Estimated by a model fitted to DFT

## 4H-SiC [P63mc], interstitial Si beside In at a C site
ML-estimated HSE06 results
remark: shallow levels aren't counted
transition level below conduction band (+1/0): 0.45 eV

## monoclinic ZrO2, -5 state of Al_Zr–V_Zr pair
ML-HSE06 results
diffusion barrier: 2.26 eV

## HfO2, Sc_i with charge +3, monoclinic
ML-estimated r2SCAN results
migration barrier: 2.48 eV

## rutile GeO2, first-neighbour pair formed by interstitial Ni and one H atom in an interstitial position
ML-HSE06 results
remark: shallow levels aren't counted
energy of the +3/+2 transition above the valence band top: 1.52 eV

## wurtzite GaN [P63mc], F_i defect directly beside Zr occupying one Ga site
surrogate HSE06 results
remark: shallow levels aren't counted
+1/0 level relative to the VBM: 0.24 eV

## α-Al2O3, nearest-neighbor pair of substitutional Zn on the Al sublattice and Ga on the O site
ML-HSE06 results
fixed-charge binding energy (q = +4): 3.11 eV

## orthorhombic Si2N2O, +3 state of Y in interstitial configuration
ML-predicted r2SCAN results
migration barrier: 1.3 eV

## germanium, B on Ge's site next to K on Ge's site
ML-predicted HSE06 results
association energy for B_Ge(-1) + K_Ge(-1) → B_Ge–K_Ge(-2): 0.47 eV

## diamond cubic Si, complex of vanadium at an interstitial site and a substitutional silver dopant
ML-estimated HSE results
pairing energy (neutral pair from neutral constituents, > 0 is attractive): 2.04 eV

## hexagonal BN, C atom occupying a B site paired with a K atom occupying a B site
ML-HSE06 results
remark: shallow levels aren't counted
(0/-1) level measured from the valence band maximum: 2.06 eV

## wurtzite AlN [P63mc], 1NN complex of the Na_Al substitutional defect with an interstitial Cl atom
ML-estimated HSE06 results
binding energy for Na_Al(0) + Cl_i(+1) → Na_Al–Cl_i(+1): 1.23 eV

## β-Ga2O3, C_O-Na_Ga pair
surrogate HSE06 results
defect-pair binding energy for C_O(+1) + Na_Ga(-2) → C_O–Na_Ga(-1): 1.37 eV

## HfZrO4 [Pc], one P atom in place of a host Hf atom and Ca substituting for Hf on neighbouring sites, an ordered alloy
ML-HSE06 results
E_B (neutral): 3.98 eV

## C [Fd-3m], interstitial Co with Na at an interstitial site as its nearest neighbour
surrogate HSE06 results
neutral binding energy: 2.31 eV

## beta-Si3N4, Hf substituting for Si next to a vacant Si site
ML-predicted HSE06 results
remark: shallow levels aren't counted
transition level for -2/-3 relative to the VBM: 3.12 eV

## zinc-blende GaAs [F-43m], interstitial C next to interstitial Ni
ML-estimated HSE06 results
remark: shallow levels aren't counted
energy of the +2/+1 transition above the valence band top: 0.08 eV

## cubic Y2O3, Na_Y substitutional defect and substitutional Ca on the Y site on neighbouring sites
ML-estimated HSE06 results
remark: shallow levels aren't counted
-2/-3 level relative to the VBM: 1.55 eV

## low quartz (SiO2), I_O-N_i complex
ML-HSE06 results
remark: shallow levels aren't counted
energy of the 0/-1 transition above the valence band top: 7.45 eV

## hexagonal La2O3, one C atom in place of a host O atom immediately neighbouring Ti at a site normally held by La
ML-HSE06 results
remark: shallow levels aren't counted
transition level for -2/-3 relative to the VBM: 4.92 eV

## wurtzite ZnO [P63mc], Ag on the Zn site paired with Ge at a Zn site
surrogate HSE06 results
energy released by the reaction Ag_Zn(0) + Ge_Zn(+2) → Ag_Zn–Ge_Zn(+2): 0.35 eV